ML estimates

Task: estimate the ML-r2SCAN+rVV10 result for Na2CaLaCl8 (P2/m).
Answer: m_h 6.2 m_0

Q: What does ML-r2SCAN+rVV10 give for monoclinic KNbH2F8 (C2/m, monoclinic)?
A: The m_h is 15.6 m_0.

Q: What does ML-r2SCAN give for orthorhombic Cu3NbSe2O2 (Cmm2, orthorhombic)?
A: The m_h is 1.00 m_0.

Task: estimate the ML-r2SCAN+rVV10 result for monoclinic InP6N11 (C2/m, monoclinic).
Answer: m_h 2.08 m_0